Task: estimate the ML-r²SCAN+rVV10 result for AgTa₄Ir₈ (space group No. 6).
Answer: plasma frequency 2.96 eV

Q: What does ML-DFT (r2SCAN) give for Ga35Co16Ir23Ru (space group P2)?
A: The plasma frequency is 2.92 eV.